# Learned estimates of DFT results (not calculations)

With ML-r2SCAN+rVV10 with HSE06 band edges, we obtain for a Sn (100) [I4₁/amd] contact on Cu₂ZnGeSe₄ (001) [I4̄2m], lattice match 2 (remark: this method failed a lab check) a Schottky barrier Φn of 0.14 eV.

With ML-r2SCAN+rVV10 with HSE06 band edges, we obtain for a SrMg (110) [Pm3̄m] contact on As₂Se₃ (010) [P2₁/c] (remark: this method failed a lab check) a Schottky barrier Φn of 0.98 eV.

With ML-r2SCAN+rVV10 with HSE06 band edges, we obtain for a HfSi (110) [Pnma] contact on Ba₂ZnN₂ (110) [I4/mmm] (remark: this method failed a lab check) a Schottky barrier Φn of -0.07 eV.

Calculations on a NiSi (111) [Pnma] contact on BN (0001) [P6₃/mmc] with ML-r2SCAN+rVV10 with HSE06 band edges (remark: this method failed a lab check) yield a Schottky barrier Φn of 2.76 eV.

With ML-r2SCAN+rVV10 with HSE06 band edges, we obtain for a NiGe (101) [Pnma] contact on Dy₂O₃ (110) [Ia3̄] (remark: this method failed a lab check; 4f levels left out) a Schottky barrier Φn of 2.14 eV.

With ML-r2SCAN+rVV10 with HSE06 band edges, we obtain for P6/mmm LaCu2(10-11) on P42/mnm RuIn3(100) (remark: this method failed a lab check) a Schottky barrier Φn of 0.24 eV.

Calculations on a TaN (101̄1) [P6̄m2] contact on InGaSb₂ (100) [P4̄m2] [zincblende (110)] with ML-r2SCAN+rVV10 with HSE06 band edges (remark: this method failed a lab check) yield a Schottky barrier Φn of -0.03 eV.

Calculations on a Mo₃Ga (100) [Pm3̄n] contact on InGaZnO₄ (112̄0) [R3m] with ML-r2SCAN+rVV10 with HSE06 band edges (remark: this method failed a lab check) yield a Schottky barrier Φn of 0.05 eV.

Calculations on P4/mmm FePt(101) on P63mc ZnO(10-10) with ML-r2SCAN+rVV10 with HSE06 band edges (remark: this method failed a lab check) yield a Schottky barrier Φn of 0.23 eV.

Calculations on a TiGe₂ (001) [Fddd] contact on Ca₂ZnN₂ (001) [I4/mmm] with ML-r2SCAN+rVV10 with HSE06 band edges (remark: this method failed a lab check) yield a Schottky barrier Φn of 0.50 eV.

With ML-r2SCAN+rVV10 with HSE06 band edges, we obtain for a CoSi₂ (111) [Fm3̄m] contact on RuAl₂ (001) [Fddd] (remark: this method failed a lab check) a Schottky barrier Φn of 0.70 eV.

With ML-r2SCAN+rVV10 with HSE06 band edges, we obtain for a Sc₅Si₃ (101̄0) [P6₃/mcm] contact on CdCl₂ (0001) [R3̄m], lattice match 2 (remark: this method failed a lab check) a Schottky barrier Φn of 0.46 eV.

With ML-r2SCAN+rVV10 with HSE06 band edges, we obtain for Fm-3m ScSe(100) on Pm-3m SrSnO3(100) (remark: this method failed a lab check) a Schottky barrier Φn of -0.63 eV.

With ML-r2SCAN+rVV10 with HSE06 band edges, we obtain for a TiN (100) [Fm3̄m] contact on AgI (110) [F4̄3m] (remark: this method failed a lab check) a Schottky barrier Φn of 0.44 eV.

Calculations on Fm-3m TiC(100) on Fm-3m PbS(111) with ML-r2SCAN+rVV10 with HSE06 band edges (remark: this method failed a lab check) yield a Schottky barrier Φn of 0.44 eV.

With ML-r2SCAN+rVV10 with HSE06 band edges, we obtain for a Lu (0001) [P6₃/mmc] contact on Bi₂Se₃ (0001) [R3̄m] (remark: this method failed a lab check) a Schottky barrier Φn of -0.57 eV.

With ML-r2SCAN+rVV10 with HSE06 band edges, we obtain for a FeB (001) [Pnma] contact on BeSiN₂ (010) [Pna2₁] (remark: this method failed a lab check) a Schottky barrier Φn of 3.56 eV.

Calculations on Pm-3m FeCo(110) on Ibam SiS2(100) with ML-r2SCAN+rVV10 with HSE06 band edges (remark: this method failed a lab check) yield a Schottky barrier Φn of 1.83 eV.

Calculations on Fm-3m HoTe(100) on R-3m GeSb2Te4(0001) with ML-r2SCAN+rVV10 with HSE06 band edges (remark: this method failed a lab check; 4f levels left out) yield a Schottky barrier Φn of -0.26 eV.

With ML-r2SCAN+rVV10 with HSE06 band edges, we obtain for an Ac (111) [Fm3̄m] contact on GdGaO₃ (100) [Pnma] (remark: this method failed a lab check; 4f levels left out) a Schottky barrier Φn of 1.49 eV.

With ML-r2SCAN+rVV10 with HSE06 band edges, we obtain for a ThTe (110) [Pm3̄m] contact on BeS (110) [F4̄3m] (remark: this method failed a lab check) a Schottky barrier Φn of 0.88 eV.

With ML-r2SCAN+rVV10 with HSE06 band edges, we obtain for a TaN (100) [Fm3̄m] contact on BAs (111)A [F4̄3m], lattice match 2 (remark: this method failed a lab check) a Schottky barrier Φn of 1.54 eV.

Calculations on Pnma IrSi(011) on F-43m InSb(111)A with ML-r2SCAN+rVV10 with HSE06 band edges (remark: this method failed a lab check) yield a Schottky barrier Φn of -0.03 eV.

Calculations on a TaN (100) [Fm3̄m] contact on SiC₂N₄ (100) [Pn3̄m] with ML-r2SCAN+rVV10 with HSE06 band edges (remark: this method failed a lab check) yield a Schottky barrier Φn of 2.95 eV.

With ML-r2SCAN+rVV10 with HSE06 band edges, we obtain for P-6m2 WC(11-20) on P63/mmc K3Sb(0001) (remark: this method failed a lab check) a Schottky barrier Φn of -0.14 eV.

With ML-r2SCAN+rVV10 with HSE06 band edges, we obtain for a HfSi (001) [Pnma] contact on TmOI (001) [P4/nmm] (remark: this method failed a lab check; 4f levels left out) a Schottky barrier Φn of 0.74 eV.

Calculations on a ZrN (100) [Fm3̄m] contact on SrCeN₂ (101̄4) [R3̄m] with ML-r2SCAN+rVV10 with HSE06 band edges (remark: this method failed a lab check) yield a Schottky barrier Φn of 0.17 eV.

With ML-r2SCAN+rVV10 with HSE06 band edges, we obtain for a TiRu (110) [Pm3̄m] contact on SiO₂ (101) [P4₁2₁2] (remark: this method failed a lab check) a Schottky barrier Φn of 2.69 eV.

With ML-r2SCAN+rVV10 with HSE06 band edges, we obtain for a TaO₂ (100) [P4₂/mnm] contact on SrCaGe (100) [Pnma] (remark: this method failed a lab check) a Schottky barrier Φn of 0.80 eV.

Calculations on a NbAs (001) [I4₁md] contact on MgF₂ (100) [P4₂/mnm] with ML-r2SCAN+rVV10 with HSE06 band edges (remark: this method failed a lab check) yield a Schottky barrier Φn of 2.41 eV.

Calculations on a Pt₂B (0001) [P6₃/mmc] contact on Sr₂PdO₃ (101) [Immm] with ML-r2SCAN+rVV10 with HSE06 band edges (remark: this method failed a lab check) yield a Schottky barrier Φn of 0.89 eV.

Calculations on a Ru (101̄1) [P6₃/mmc] contact on CaZn₂As₂ (0001) [P3̄m1], lattice match 2 with ML-r2SCAN+rVV10 with HSE06 band edges (remark: this method failed a lab check) yield a Schottky barrier Φn of 0.54 eV.